ML-r2SCAN with HSE06 band edges gives ZnO (0001) contacted by ScRh3 (remark: this method failed a lab check) a Schottky barrier height for electrons of -0.5 eV. ML-r2SCAN+rVV10 predicts that monolayer α-In2Se3 (tetrahedral In down) on Al(111) has a work of adhesion W_adh for rigid separation of 0.3 J m⁻². ML-r²SCAN gives the (021) surface plane of vanadium boride V5B6 in #1 an energy of hydrogen adsorption with the regularized-restored SCAN (r²SCAN) functional of -0.9 eV. ML-r²SCAN gives RbAgO2 in Cmcm an elastic shear modulus of 14 GPa. ML-r2SCAN+U gives the lithium cobalt niobium oxide Li2Co3NbO8 in #186 a bulk modulus K of 171 GPa. an ML model of a dielectric-dependent hybrid with spin–orbit coupling gives a β-Ga1.25Al0.75O3/β-In0.5Al1.5O3 heterostructure, (−201) orientation, at the in-plane lattice constant of β-Al0.5Ga1.5O3 (remark: this method failed a lab check) a VBO (β-Al0.75Ga1.25O3 relative to β-Al1.5In0.5O3) of -0.1 eV. ML-r²SCAN gives Ga2AsSb (001) contacted by Eu an interface energy E_int of -3.2 J m⁻². ML-r²SCAN predicts that the (001) surface plane of NiCo3Zn9 intermetallic in #20 has a surface energy σ of 1.4 J m⁻². ML-r2SCAN+rVV10 with HSE06 band edges gives a cubic ScSe (100)/cubic Mg2Sn (110) Schottky contact (remark: this method failed a lab check) a Schottky barrier height for electrons of 0.1 eV. ML-r2SCAN+rVV10 with HSE06 band edges gives a cubic Al (100)/rhombohedral CuInO2 (11-20) Schottky contact (remark: this method failed a lab check) a Schottky barrier height for electrons of 0.1 eV. ML-r2SCAN+rVV10 gives amorphous 56.8HfO2-29.5ZrO2-13.6Ta2O5 (mol%) (remark: a learned potential made the glass) a mass per unit volume of 8.1 g/cc. an ML model of a learned potential predicts that amorphous 29.1Al2O3-50.7SiO2-20.1Y2O3 (mol%) has a density (d) of 3.4 g/cc. ML-r²SCAN gives the (201) surface plane of calcium gallium silicide CaGa5Si3 in #11 an electron work function of 4.1 eV. ML-r²SCAN gives BaPtCZn2 in #12 a bare plasma frequency ω_pl of 3.4 eV. ML-r²SCAN predicts that Ti3Al2GaCu6P6 in #194 (remark: without LO-TO splitting) has an ω_max(Γ) of 418 cm^-1. ML-r²SCAN predicts that the dilute limit of Ba doping in Pd has an enthalpy of solution from the pure element of 0.6 eV. ML-r2SCAN+rVV10 predicts that amorphous Sn78La17Zr5 oxide (remark: a learned potential made the glass) has a Young modulus of 116 GPa. ML-r2SCAN+rVV10 with HSE06 band edges gives BiOCl monolayer in contact with VN (100) (remark: this method failed a lab check) a Schottky barrier height for electrons of -0.4 eV. ML-r²SCAN gives Sr2Pa2O7 in P21 (remark: without LO-TO splitting) an ω_max(Γ) of 732 cm^-1. ML-r2SCAN+rVV10 predicts that ordered In2.5Ga0.5Bi in #63 has an estimated band gap E_g of 0.0 eV. ML-r2SCAN+rVV10 with HSE06 band edges gives the tetragonal AuI (001)/cubic Mg2Ge (110) heterojunction a VBO (AuI relative to Mg2Ge) of -1.0 eV. ML-r2SCAN with HSE06 band edges gives N on S's site in Li4Pd2S6 in P-3m1 (remark: further charges may be stable) a (1+/0) donor level above the valence band of 0.5 eV. ML-r²SCAN gives crystalline Hf3VC4 on an a-ZrO2 substrate (remark: a learned potential made the glass; this method failed a lab check) a gate electrode EWF of 4.2 eV. ML-HSE predicts that the (11-21) surface plane of Cu3As6O6N8 in #147 (from the bulk band edges) has an ionisation energy of 6.6 eV.